Estimates, from a fitted model

# ML-estimated longitudinal sound speed [mm/μs]; ML-estimated total thermal conductivity [W/(m K)]
Sr2ZnAs2 4.2 1.5
Ba2SC 3.4 1.2
Ca2MnAs2 4.8 2.8
SrMgNi4 4.9 21
Ba0.92Ni4Sn6.23Sb5.77 [No. 204] 4.3 18
Ce8Cu18P11 4.9 2.2
NaTl2WI3Cl6 2.1 0.43
EuPd5Ga3 [No. 63] 4.2 19
Mg0.92Br0.08 5.4 42
Sc0.9Y0.1Ti4O6 7.9 3.3
NdSmRuO5 5.7 2.5
Ho3Sb 3.5 3.8
MgMo2 5.7 26
Hf3Si 4.4 5.6
Cu4Sb3C3N3O13 3.5 1.3
Cu0.15Ag0.85InTe2 [No. 122] 3.2 1.3
CsZnInS3 3.4 1.1
Mn1.071Ag0.014Cu0.006Zn0.009Te 3.6 2.1
Sr2DyBe4Sb4P 4.6 2.2
Rb0.25Cs0.75Br 2.5 0.71
FeSi0.08Ge0.92Te3 2.9 1.5
SmPdPb 3.6 10
Eu2TeAs2 [No. 194] 3.4 1.4